Output of a DFT surrogate:

We ran ML-r2SCAN+U on BiO3 (space group Imm2) (remark: without LO-TO splitting) and found that its highest Γ-point phonon frequency is 844 cm-1.
We ran ML-r2SCAN+rVV10 on CaI2F8 (space group I422) and found that its ΔHf is -2.19 eV/atom.
We ran ML-r2SCAN+rVV10 with HSE06 band edges on Cu(001)/rock salt-type SrO(110) and found that its barrier height ΦBn is 1.71 eV.
When non-crystalline Si₀.₃₇Nb₀.₂₅Al₀.₂₂Ga₀.₁₆O₁.₉₄ is calculated with ML-r2SCAN+rVV10 (remark: a learned potential made the glass), the dens. is 3.28 g/cm3.
We ran ML-r2SCAN+D4 on triclinic O₈STe₃(001) (space group P1̄) and found that its E_vac − E_VBM is 6.73 eV.
When non-crystalline Hf₀.₄₇W₀.₂₂In₀.₁₇Sn₀.₁₄O₂.₁₃ is calculated with ML-r2SCAN with HSE06's shift (remark: a learned potential made the glass; this method failed a lab check), the predicted E_Tauc is 4.04 eV.
When orthorhombic Hf₂N₁₀SrTa₄ (space group Amm2) is calculated with ML-DFT (r2SCAN), the effective mass (holes) is 1.25 m_0.
We ran ML-r2SCAN+rVV10 on RhF₃(0001) on a CdP₂(100) substrate (remark: this method failed a lab check) and found that its W_sep is 2.30 J m⁻².
We ran ML-HSE06 + SOC on In0.625Al0.375As/AlSb on GaAs0.375Sb0.625(001) (remark: this method failed a lab check) and found that its ΔEc (AlSb relative to In₀.₆₂₅Al₀.₃₇₅As) is 0.63 eV.
We ran ML-DFT (r2SCAN) on cubic AuCu₃O₂ (space group I4₁32) (remark: without LO-TO splitting) and found that its highest Γ-point phonon frequency is 634 cm-1.
When orthorhombic Ge₂LiN₃ (space group Cmc2₁) is calculated with ML-DFT (r2SCAN) (remark: without LO-TO splitting), the highest Γ-point phonon frequency is 859 cm-1.
When trigonal AuCuRu₂S₄Se₄ (space group P3̄m1) is calculated with ML-DFT (r2SCAN), the Drude plasma frequency is 1.41 eV.
When La<sub>0.5</sub>Zr<sub>0.46</sub>B<sub>0.04</sub>O<sub>x</sub>N<sub>y</sub> glass (N/(N+O) = 0.39) is calculated with ML-DFT (r2SCAN) (remark: a learned potential made the glass), the static dielectric constant ε0 is 26.7.
When non-crystalline Zr₀.₄₅Ge₀.₃₃In₀.₁₁Ta₀.₁₁O₂ is calculated with ML-DFT (r2SCAN) (remark: a learned potential made the glass), the static dielectric constant ε0 is 15.8.
When tetragonal GeMg₆Sc (space group P4/mmm) is calculated with ML-DFT (r2SCAN), the ΔHf is -0.11 eV/atom.
We ran ML-r2SCAN+rVV10 on hexagonal CsNbS₃ (space group P6₃/mmc) and found that its predicted band gap Eg is 0.00 eV.